V2Ru3Ir3 [P-6m2] by ML-r2SCAN meta-GGA => ρ(300 K) 22.1 μΩ-cm
trivanadium tetrasulfide (V₃S₄) [P6₃/m, hexagonal] by ML-r2SCAN meta-GGA => ρ(300 K) 208 μΩ-cm
C3 Cd4 Ti5 [R3̄m, rhombohedral] by ML-DFT (PBEsol) => ρ(300 K) 14.7 μΩ-cm
Fe21O2Ge6 [Pc] by ML-DFT (PBEsol) => ρ(300 K) 73 μΩ-cm
MnIr3 [Pm-3m] by ML-DFT (PBEsol) => ρ(300 K) 17.6 μΩ-cm
Mg1 O1 Sc3 [Pm3̄m, cubic] by ML-r2SCAN meta-GGA => ρ(300 K) 27.7 μΩ-cm
Zr5Sc3Al2N10 [P4/mmm] by ML-DFT (PBEsol) => ρ(300 K) 16.4 μΩ-cm
Sr3Rh2Au3 [P-62m] by ML-r2SCAN meta-GGA => ρ(300 K) 27.5 μΩ-cm
C2 Fe1 U1 [P4/nmm, tetragonal] by ML-r2SCAN meta-GGA => ρ(300 K) 60 μΩ-cm
Ba6 Mo1 N2 P1 [C2/m, monoclinic] by ML-r2SCAN meta-GGA => ρ(300 K) 103 μΩ-cm
La1 Ni1 Ti2 [Cmcm, orthorhombic] by ML-r2SCAN meta-GGA => ρ(300 K) 85 μΩ-cm
Al1 La1 Mg11 [C2/m, monoclinic] by ML-r2SCAN meta-GGA => ρ(300 K) 17.8 μΩ-cm
HfSi [Cmcm] by ML-r2SCAN meta-GGA => ρ(300 K) 15.7 μΩ-cm
CdTh5Se4 [R-3m] by ML-DFT (PBEsol) => ρ(300 K) 44.9 μΩ-cm
B19 Hf3 Ti3 Y6 [P6/mmm, hexagonal] by ML-DFT (PBEsol) => ρ(300 K) 13.2 μΩ-cm
CaH2Ga [P63/mmc] by ML-r2SCAN meta-GGA => ρ(300 K) 29.9 μΩ-cm